MnBi$_{2}$H$_{8}$ in I-42m, tetragonal by ML-DFT (r2SCAN) -> estimated least direct gap 1.32 eV
CaVBi in P-62m by ML-DFT (r2SCAN) -> reflectance (550 nm) 39.5 %
Zr<sub>6</sub>PdC<sub>2</sub>N in P31m, trigonal by ML-DFT (r2SCAN) -> interband ε2 (1.5 eV) 20.9
La2AuTe2O in C2/m by ML-DFT (r2SCAN) -> estimated band gap with spin-orbit coupling 0.28 eV
CsSbS2 in P21/c, (100) surface by ML-r2SCAN+rVV10 -> estimated gap at face 2.08 eV
TiSbIr<sub>2</sub>S<sub>6</sub> in P1, triclinic by ML-hybrid DFT (HSE06) -> estimated least direct gap 0.93 eV
Ti<sub>5</sub>VRh<sub>2</sub> in P-4m2, tetragonal by ML-DFT (r2SCAN) -> log moment slope with log volume 3.72
YIrPtP<sub>2</sub> in P4/nmm, tetragonal by ML-DFT (r2SCAN) -> Debye temperature 303 K